O₆Se₂Zr (P-3, no. 147)
functional: ML-r2SCAN
ε∞ (r2SCAN): 3.53

I4/mcm KInTe₂ (211) on a 4H SiC (11-20) substrate
functional: ML-r²SCAN+rVV10 with HSE06 band edges
band offset VBM(KInTe₂) − VBM(SiC): 0.48 eV

LuMoO3 (P21/c)
functional: ML-r2SCAN
conduction-band effective mass: 2.52 m_0

NaCaLaF6 (P3)
functional: ML-r2SCAN
estimated band gap: 7.35 eV

Co (10-10)–α-In₂Se₃ monolayer (tetrahedral In down) interface
functional: ML-r²SCAN+rVV10
unrelaxed interfacial cleavage energy: 3.02 J/m2

GaLi₂O₄Tl (R-3m, no. 166)
functional: ML-r2SCAN
bulk modulus B: 117 GPa

CsGeNO (Pca2₁, no. 29), (120) face, from the bulk band edges
functional: ML-r2SCAN
VBM depth below vacuum: 4.01 eV

AgAuMn₂Ta₃Zn₆ (P3m1, no. 156)
functional: ML-r2SCAN
bulk modulus B: 136 GPa

Fe₂NNi₄ (Cmmm, no. 65)
functional: ML-r2SCAN
resistivity ρ at 300 K: 27.7 micro-ohm cm

monolayer WS2 on Rh(100)
functional: ML-r²SCAN+rVV10
unrelaxed interfacial cleavage energy: 1.66 J/m2

Be₂O₄Sn (P-3, no. 147)
functional: ML-r2SCAN
estimated band gap: 3.37 eV

AlK₃Na₂O₈Sn₂ (C2, no. 5)
functional: ML-HSE06
estimated band gap: 4.17 eV

Ce₃Cs₂O₁₄Se₂ (P-1, no. 2)
functional: ML-r2SCAN
mh: 11.9 m_0

ordered FeSb₁.₅P₀.₅ (Pm, no. 6)
functional: ML-r2SCAN
modulus of rigidity (G): 73 GPa

wurtz-stannite CdCu₂Se₄Si, Vac_Cu, in the growth regime where the defect forms most readily
functional: ML-r²SCAN with HSE06 band edges
remark: further charges may be stable
formation energy ΔEf with the Fermi level at the center of the bandgap: 0.02 eV

Hf₃N₄ (Pnma, no. 62), (100) face
functional: ML-RPBE
O adsorption energy (RPBE): 0.84 eV

R-3m LaCuO₂ (01-12) on a P3₂21 SiO₂ (10-10) substrate
functional: ML-r²SCAN+rVV10 with HSE06 band edges
band offset VBM(LaCuO₂) − VBM(SiO₂): 2.67 eV

melt-quenched amorphous LaAlHfMgOx (La:Al:Hf:Mg = 35:34:18:13)
functional: ML-r2SCAN
remark: a learned potential made the glass
εs: 17.0

NbO₄Y (I4₁/a, no. 88), (001) face
functional: ML-r2SCAN
surface energy: 0.95 J/m2

Mn₃Ni₂O₈ (C2/m, no. 12)
functional: ML-r²SCAN+U+rVV10
estimated band gap: 1.80 eV

In₀.₂₅Ga₀.₇₅As₀.₄₃₇₅P₀.₅₆₂₅/Si₁₋ₓGeₓ (x = 0.46875), coherently strained to (001)-oriented GaAs
functional: ML-HSE06 + SOC
remark: this method failed a lab check
band offset VBM(In₀.₂₅Ga₀.₇₅As₀.₄₃₇₅P₀.₅₆₂₅) − VBM(Si₀.₅₃₁₂₅Ge₀.₄₆₈₇₅): -0.37 eV

Mg₂O₈Sn₃ (P6₃mc, no. 186), single Mg ↔ Sn site swap, charge: 0
functional: ML-r2SCAN
formation energy of a close antisite pair: 0.28 eV

amorphous Bi71Se29 oxide
functional: ML-r²SCAN+rVV10
remark: a learned potential made the glass
dens.: 7.44 g/cc

Pt₇Ru₅ (Cm, no. 8), neutral Vac_Pt, Pt-rich limit
functional: ML-r2SCAN
formation enthalpy: 1.19 eV

a-Hf₀.₇Si₀.₃O₂/SiGe
functional: ML-r²SCAN with hybrid band edges
remark: a learned potential made the glass; this method failed a lab check
electron injection barrier: 2.35 eV

Cr₂IrMn₂Ru₅Th (P3m1, no. 156)
functional: ML-r2SCAN
bulk modulus B: 187 GPa

BaMo/a-ZrO₂ interface, interfacial oxygen 4.5 nm⁻²
functional: ML-r2SCAN
remark: a learned potential made the glass; this method failed a lab check
effective work function: 3.44 eV

BL Mg₂Tl₂Se₅
functional: ML-r²SCAN+rVV10
remark: this method failed a lab check
work of separation W_sep: 0.284 J/m2

AgTaO₃/SrₓPb₁₋ₓZrO₃ (x = 0.5), coherently strained to (001)-oriented NdGaO₃
functional: an ML model of a dielectric-dependent hybrid + SOC
remark: this method failed a lab check
band offset VBM(AgTaO₃) − VBM(Sr₀.₅Pb₀.₅ZrO₃): -0.44 eV

Bi (R-3m), dilute Si solute
functional: ML-r²SCAN+rVV10
heat of solution ΔH_sol from the pure element: 1.23 eV

Ag₂HgS₂SiTe₂ (C2, no. 5), Vac_Ag
functional: ML-HSE06
remark: further charges may be stable
transition level ε(0/−1) measured from the VBM: 0.04 eV

melt-quenched amorphous Ta–Si–N–H (39 at.% Ta, 12 at.% Si, 26 at.% N and 23 at.% H, 1.893 g/cc)
functional: ML-r²SCAN+rVV10
remark: a learned potential made the glass
ΔE_form: -0.56 eV per atom